Provenance: each value below was estimated by a machine-learned model emulating the named method, and none was calculated or measured. Some random noise has been added.

The segregation energy (best interface site versus semiconductor bulk, negative values favour pile-up) for substitutional Bi on the Si site sitting between the Sb film and the SiGe(001) surface (remark: an idealized interface), according to ML-predicted r2SCAN, is about -1.00 eV.
For a single Al interstitial at the boundary between Si(111) and a film of VGe2 (CrSi2 type) (remark: an idealized interface), the ML-predicted r2SCAN segregation energy per dopant atom is -2.8 eV.
Property: minimum segregation energy (interface minus semiconductor interior, at the most favourable site); system: an interface between TiAl2 (relaxed from COD 1528043) and Si(110) containing the Zn interstitial (remark: an idealized interface); ML-predicted r2SCAN value: -2.14 eV.
ML-predicted r2SCAN best-site segregation energy for the Mo/Si(001) heterointerface hosting substitutional N (remark: an idealized interface): -1.9 eV.
For reference, the ML-predicted r2SCAN dopant segregation energy (best interface site relative to the semiconductor interior, negative if the interface is preferred) for an interstitial Hf atom at the boundary between Si(111) and a film of K (remark: an idealized interface) is -1.54 eV.
Density functional theory with ML-predicted r2SCAN puts the solute segregation energy (energy with the dopant at its preferred interface site less that with it in the semiconductor) for an extra vanadium atom between lattice sites at an interface site in the NbO/Ge(111) stack (remark: an idealized interface) at -3.74 eV.
Q: What is the ML-predicted r2SCAN bulk-to-interface transfer energy (dopant energy at the best interface site minus that in the semiconductor) for a substitutional C atom where CuGa2 meets Ge(110) (remark: an idealized interface)? A: -0.1 eV.
Based on ML-predicted r2SCAN, the segregation energy (energy change on moving the dopant from inside the semiconductor to its most stable interface site) for the ScCu/Si(001) interface with an extra Hf atom between lattice sites (remark: an idealized interface) is estimated at -3.0 eV.
Method: ML-predicted r2SCAN; property: segregation energy (energy change on moving the dopant from inside the semiconductor to its most stable interface site); structure: Sb on the Si sublattice at the SiGe(110) face beneath a layer of Pt3Si (cementite type) (remark: an idealized interface); value: -0.98 eV.
ML-predicted r2SCAN segregation energy (negative when the best interface site is more stable than a site inside the semiconductor) for an extra Cr atom between lattice sites at the buried interface of TaGe2-covered Si(110) (remark: an idealized interface): -1.4 eV.
The segregation energy (negative when the best interface site is more stable than a site inside the semiconductor) obtained with ML-predicted r2SCAN for the N-on-Si substitution at the boundary between Si(110) and a film of Lu (hcp) (remark: an idealized interface) is -3.5 eV.
For reference, the ML-predicted r2SCAN segregation energy (dopant energy at the best interface site minus that inside the semiconductor) for H at an interstitial site in the interfacial region of Nb5Si3/SiGe(001) (remark: an idealized interface) is -1.5 eV.
The best-site segregation energy obtained with ML-predicted r2SCAN for the In-on-Si substitution at the interface of Hf2Ga3 on Si(110) (remark: an idealized interface) is -2.2 eV.
If you need the interface segregation energy (referenced to the dopant inside the semiconductor, negative if the best interface site attracts it) for As at a site normally held by Si at the Si(111) face beneath a layer of V3B2 (remark: an idealized interface), ML-predicted r2SCAN gives -0.7 eV.
For reference, the ML-predicted r2SCAN dopant segregation energy for Se on a host lattice site where Ga meets SiGe(110) (remark: an idealized interface) is -2.06 eV.
ML-predicted r2SCAN predicts the best-site segregation energy (interface minus semiconductor interior) for a single Ru interstitial where Mo (bcc) meets Si(001) (remark: an idealized interface) to be -1.6 eV.
ML-predicted r2SCAN | a single Cu interstitial placed at the Er3Si5 (AlB2 type with ordered vacancies)-on-Ge(001) interface (remark: an idealized interface) | segregation energy | -2.2 eV
